| Crystal | Symmetry | System | Method | Remark | Result |
|---|---|---|---|---|---|
| BaSrBiSbO6 | R3 | - | ML-r2SCAN | without LO-TO splitting | top zone-centre optical mode 683 cm⁻¹ |
| Y3GaO6 | Ia-3 | - | ML-r2SCAN | - | shear modulus μ 60 GPa |
| NaScTe2 | R-3m | (10-14) slab | ML-r2SCAN+rVV10 | - | ionisation energy 5.0 eV |
| La2Pd4SiP3 | P4mm | - | ML-r2SCAN | - | predicted bandgap 0.0 eV |
| rubidium magnesium hydride (RbMgH3) | P-1 | (001) slab, from the bulk band edges | ML-r2SCAN | - | ionisation energy 4.0 eV |
| Co2P on InAlAs2(110) | - | - | ML-r2SCAN with HSE06 band edges | this method failed a lab check | E_c − E_F at the interface 0.5 eV |
| LaTa electrode on a-SiO2 | - | - | ML-r2SCAN | a learned potential made the glass | work of adhesion W_ad for rigid separation 2.3 J/m^2 |
| Ti0.73Y0.23Si0.04O1.89 glass | - | - | ML-r2SCAN with HSE06's shift | a learned potential made the glass; this method failed a lab check | predicted Tauc gap 4.2 eV |
| Hf3Zr9S10 | Cmcm | V_S× center, S-rich chemical potentials | ML-r2SCAN+rVV10 | - | formation enthalpy 3.9 eV |
| InPa3N6 | Cmc21 | Pa_i center, growth conditions most conducive to defect formation | ML-r2SCAN with HSE06 band edges | further charges may be stable | E_form (E_F at midgap) 4.1 eV |
| Ba2TiSiP4 | R-3 | at T = 300 K | ML-r2SCAN | - | monoisotopic lattice thermal conductivity 2.0 W m-1 K-1 |
| Rh(001)/LaPO4(001) interface | - | - | ML-r2SCAN+rVV10 | this method failed a lab check | work of interfacial separation per unit area 1.1 J/m^2 |
| K(110)/BaF2(110) interface | - | - | ML-r2SCAN+rVV10 | this method failed a lab check | work of interfacial separation per unit area 0.3 J/m^2 |
| Cu3SiO5 | Pc | - | ML-r2SCAN | - | effective mass of a hole (m*_h) 7 mₑ |
| C10H13AcI2O2 | C2/c | - | ML-r2SCAN+rVV10 | - | effective mass of a hole (m*_h) 4 mₑ |
| Y4Ge3Se | I4/mmm | - | ML-r2SCAN, from the Fermi surface | - | ⟨ω_p⟩ 3.4 eV |
| Sr6Mg3B2Mo6Au3 | P-6m2 | - | ML-r2SCAN | - | incompressibility 57 GPa |
| Si0.55Zr0.36B0.09O1.96 glass | - | - | ML-r2SCAN+rVV10 | a learned potential made the glass | elastic modulus (E) 73 GPa |
| MoB on Si(110), with segregated O | - | - | ML-r2SCAN | - | interfacial energy γ 0.3 J/m^2 |
| amorphous Si45Al32La23 oxynitride with 15% N | - | - | ML-r2SCAN with HSE06's shift | a learned potential made the glass; this method failed a lab check | predicted Tauc gap 5.4 eV |
| Sr7Ca20Ga3Pd7Pt2 | P1 | - | ML-r2SCAN | - | predicted bandgap 0.0 eV |
| β-Ga0.75Al1.25O3/β-In0.5Al1.5O3 heterostructure, coherently strained to (−201)-oriented β-AlIn0.25Ga0.75O3 | - | - | an ML model of a dielectric-dependent hybrid with spin–orbit coupling | this method failed a lab check | hole barrier from β-Al1.25Ga0.75O3 into β-Al1.5In0.5O3 -0.3 eV |
| SrBi6V4O20 | P-1 | (001) surface | ML-r2SCAN | - | ionisation energy 6.2 eV |
| Ca2Si4CN6 | P21/c | - | ML-HSE06 | - | ε_inf 4.2 |